Predictions of a model fitted to DFT for materials that may not exist (not simulated directly)

Formula & Space group & Case & Method & Remark & Result \\
\hline
Sr2ZrSnO6 & P2_1/c & - & ML-r2SCAN & - & high-frequency dielectric constant ε∞ 4.0 \\
Fe-B-Ga metallic glass (25 at.% B and 5 at.% Ga, balance Fe) & - & - & ML-r2SCAN & a learned potential made the glass; the modulus is about 15% above a fully relaxed glass's & E 180 GPa \\
GdNi7O12 & Im-3 & (110) facet & ML-RPBE & - & ΔE_N (RPBE) 1.5 eV \\
Li2Y2ZrS6 & C2/m & - & ML-r²SCAN+rVV10 & - & predicted energy gap 1.9 eV \\